Surrogate-model predictions (not calculations):

When Be2ZnMoN4 (I-42m) (at 300 K) is calculated with ML-DFT (r2SCAN), the four phonon percent of heat carrying phonons scattering is 2.97.

We ran ML-r²SCAN+rVV10 on AlSbO4 (P2/m) (at 300 K) and found that its four phonon percent of heat carrying phonons scattering is 2.44.

When Ca2Fe4PS3O16 (P-1) (temp. 300 K) is calculated with ML-r²SCAN+U, the four phonon percent of heat carrying phonons scattering is 19.8.

When NiHf2O6 (P2_12_12_1) (temp. 300 K) is calculated with ML-r²SCAN+U, the four phonon percent of heat carrying phonons scattering is 3.05.

When PoSeTe (C2/m) (temp. 300 K) is calculated with ML-r²SCAN+rVV10, the four phonon percent of heat carrying phonons scattering is 9.7.

We ran ML-DFT (r2SCAN) on Y3MnAlO7 (P63) (at 300 K) and found that its four phonon percent of heat carrying phonons scattering is 6.3.

When PuMnBiAuF12 (P-1) (temp. 300 K) is calculated with ML-DFT (r2SCAN), the four phonon percent of heat carrying phonons scattering is 17.9.

When dicesium selenide (Fm-3m) (temp. 300 K) is calculated with ML-r²SCAN+rVV10, the four phonon percent of heat carrying phonons scattering is 18.2.

We ran ML-DFT (r2SCAN) on Be5Ga2N4 (Cmce) (temp. 300 K) and found that its four phonon percent of heat carrying phonons scattering is 5.25.

When BiYTe3 (Cmcm) (temp. 300 K) is calculated with ML-r²SCAN+rVV10, the four phonon percent of heat carrying phonons scattering is 10.3.

We ran ML-r²SCAN+rVV10 on Mg2Al2Te2Se3 (P-3m1) (temp. 300 K) and found that its four phonon percent of heat carrying phonons scattering is 9.7.

When ordered Rb0.5K0.5NaSe (P4mm) (temp. 300 K) is calculated with ML-r²SCAN+rVV10, the four phonon percent of heat carrying phonons scattering is 15.2.

When SrZn2S3 (P3_1) (temp. 300 K) is calculated with ML-DFT (r2SCAN), the four phonon percent of heat carrying phonons scattering is 11.1.

When Nd3MnGaTe7 (P63) (at 300 K) is calculated with ML-DFT (r2SCAN), the four phonon percent of heat carrying phonons scattering is 5.9.

When Sc2Zn2HgTe5Se (P2_1/m) (temp. 300 K) is calculated with ML-r²SCAN+rVV10, the four phonon percent of heat carrying phonons scattering is 16.1.

We ran ML-r²SCAN+U on TiMn2GeTeO9 (Pnma) (temp. 300 K) and found that its four phonon percent of heat carrying phonons scattering is 6.5.

When nickel(II) metaphosphate (C2/c) (temp. 300 K) is calculated with ML-r²SCAN+U, the four phonon percent of heat carrying phonons scattering is 14.7.

We ran ML-r²SCAN+rVV10 on ordered Mg0.5Zn0.5Te (Pmn2_1) (temp. 300 K) and found that its four phonon percent of heat carrying phonons scattering is 21.8.

When Na5ReO6 (C2/m) (at 300 K) is calculated with ML-DFT (r2SCAN), the four phonon percent of heat carrying phonons scattering is 15.5.

We ran ML-r²SCAN+U on Zn3SiO4Cl2 (Pnma) (temp. 300 K) and found that its four phonon percent of heat carrying phonons scattering is 25.1.

When Al5P3Se3 (Pmm2) (at 300 K) is calculated with ML-DFT (r2SCAN), the four phonon percent of heat carrying phonons scattering is 11.3.

When Li4Fe3Si3O12Br (P6_322) (temp. 300 K) is calculated with ML-DFT (r2SCAN), the four phonon percent of heat carrying phonons scattering is 10.9.

When La2Sc5Bi3O17 (I4/mcm) (temp. 300 K) is calculated with ML-DFT (r2SCAN), the four phonon percent of heat carrying phonons scattering is 9.2.

When RbBaHgSb (F-43m) (temp. 300 K) is calculated with ML-DFT (r2SCAN), the four phonon percent of heat carrying phonons scattering is 17.5.

When ScHfPS2 (P3m1) (at 300 K) is calculated with ML-r²SCAN+rVV10, the four phonon percent of heat carrying phonons scattering is 5.22.

When Mg2AlTl3Te8 (Pmmn) (temp. 300 K) is calculated with ML-r²SCAN+rVV10, the four phonon percent of heat carrying phonons scattering is 23.0.

When SnMn3(As2O7)2 (P4/mcc) (temp. 300 K) is calculated with ML-r²SCAN+U, the four phonon percent of heat carrying phonons scattering is 14.1.

When DyAl3(BO3)4 (R32) (at 300 K) is calculated with ML-DFT (r2SCAN), the four phonon percent of heat carrying phonons scattering is 7.2.

When MnAs2Se4 (R-3m) (temp. 300 K) is calculated with ML-r²SCAN+rVV10, the four phonon percent of heat carrying phonons scattering is 9.3.

We ran ML-DFT (r2SCAN) on Hg2ScSbO6 (P2_1/c) (temp. 300 K) and found that its four phonon percent of heat carrying phonons scattering is 13.7.

We ran ML-r²SCAN+rVV10 on Sr3Te2Se (I4/mmm) (temp. 300 K) and found that its four phonon percent of heat carrying phonons scattering is 15.7.

We ran ML-r²SCAN+rVV10 on NaHgP6Cl15 (Pnma) (at 300 K) and found that its four phonon percent of heat carrying phonons scattering is 18.4.